Estimates for ideal, clean interfaces

Fm-3m Cu(100) on P63mc GaN(10-10); surrogate r2SCAN+rVV10 (remark: this method failed a lab check: work of separation); work of separation: 2.1 J/m²
PtTe(0001) (R-3m) on a CuAl(001) (C2/m) substrate; surrogate r2SCAN+rVV10; work of separation: 1.3 J/m²
Ir(111) (Fm-3m) on a Ta2N(0001) (P-31m) substrate; surrogate r2SCAN+rVV10; work of separation: 6.6 J/m²
ScTaO4(010) (P2/c) on a SiO2(001) (I-42d) substrate; surrogate r2SCAN+rVV10; work of separation: 2.6 J/m²
Pm-3m FeRh(100) on Im-3m Ta(111); surrogate r2SCAN+rVV10; work of separation: 4.8 J/m²
Au(111) (Fm-3m) on a RbAu(110) (Pm-3m) substrate; surrogate r2SCAN+rVV10 (remark: this method failed a lab check: work of separation); work of separation: 1.1 J/m²